# ML estimates for materials that may not exist (not first-principles results)

We ran ML-r²SCAN on Ce2O2Po (105) (space group I4/mmm) and found that its surface energy is 0.71 J/m2. We ran ML-r²SCAN on Sc2MnGaC (space group P4/mmm) and found that its shear modulus is 84 GPa. When Al11Cr4AsIr2 (space group Fm-3m) is calculated with ML-PBEsol with spin–orbit coupling, the resistivity at 300 K is 124 μΩ cm. When substitutional C on the N site in Al17O21N3 (space group P1) (in the growth that favours it most) is calculated with ML-r2SCAN with HSE06 band edges (remark: further charges may be stable), the formation energy with Fermi level in mid gap is 2.27 eV.